## WSeS [P63mc], Se on W's site
ML-DD-RSH-CAM results
remark: further charges may be stable
E(1+/0) - E_VBM: 0.0 eV

## GeSeS [#156], V(Ge) defect
ML-r2SCAN+rVV10 with HSE06 band edges results
remark: further charges may be stable
E(1+/0) - E_VBM: 0.5 eV